Mg30CdCoO32 [P4/mmm], (310) facet, from the bulk band edges
functional: ML-DFT-HSE06
ionization energy: 5.18 eV

KCa2ReN4 [Pmn2_1], (010) facet, from the bulk band edges
functional: ML-DFT-HSE06
ionization energy: 3.78 eV